{"formula": "Sr3CuIn2O9", "sg": "P-3m1", "xc": "ML-r²SCAN+U", "spin polarization P of the electric current [%]": -47}
{"formula": "Mg4Ta3Cr3Mo2S16", "sg": "P1", "xc": "ML-r2SCAN meta-GGA", "spin polarization P of the electric current [%]": 23}
{"formula": "tetragonal Co2NiPdN", "sg": "P4/mmm, No. 123", "xc": "ML-r2SCAN meta-GGA", "spin polarization P of the electric current [%]": 3}
{"formula": "orthorhombic CeYbSe3", "sg": "Cmcm, No. 63", "xc": "ML-r²SCAN+rVV10", "spin polarization P of the electric current [%]": 36}
{"formula": "monoclinic AuNi4Rh2Ir", "sg": "P2/m, No. 10", "xc": "ML-r2SCAN meta-GGA", "spin polarization P of the electric current [%]": 23}
{"formula": "tetragonal NbPd12Ni3", "sg": "P4/mmm, No. 123", "xc": "ML-r2SCAN meta-GGA", "spin polarization P of the electric current [%]": 15}
{"formula": "Ni3CuAgS2", "sg": "R-3m", "xc": "ML-r2SCAN meta-GGA", "spin polarization P of the electric current [%]": 17}
{"formula": "Al12Co2Si3Sn", "sg": "P-6m2", "xc": "ML-r2SCAN meta-GGA", "spin polarization P of the electric current [%]": 13}
{"formula": "tetragonal Co6Ni2InN", "sg": "P4/mmm, No. 123", "xc": "ML-r2SCAN meta-GGA", "spin polarization P of the electric current [%]": 38}
{"formula": "rhombohedral Na5Ce3S8", "sg": "R-3m, No. 166", "xc": "ML-r2SCAN meta-GGA", "spin polarization P of the electric current [%]": 100}
{"formula": "cubic Ta7Cr", "sg": "Fm-3m, No. 225", "xc": "ML-r2SCAN meta-GGA", "spin polarization P of the electric current [%]": 2}
{"formula": "trigonal YV6Sn4", "sg": "P31, No. 144", "xc": "ML-r2SCAN meta-GGA", "spin polarization P of the electric current [%]": 0}
{"formula": "hexagonal Zr4NiMnN2", "sg": "P-6m2, No. 187", "xc": "ML-r2SCAN meta-GGA", "spin polarization P of the electric current [%]": 7}
{"formula": "cubic NbMnRuPt", "sg": "F-43m, No. 216", "xc": "ML-r2SCAN meta-GGA", "spin polarization P of the electric current [%]": -5}
{"formula": "tetragonal FeCo15Ge4", "sg": "P4/mmm, No. 123", "xc": "ML-r2SCAN meta-GGA", "spin polarization P of the electric current [%]": 71}
{"formula": "orthorhombic TiNi6Zn5", "sg": "Cmmm, No. 65", "xc": "ML-r2SCAN meta-GGA", "spin polarization P of the electric current [%]": 10}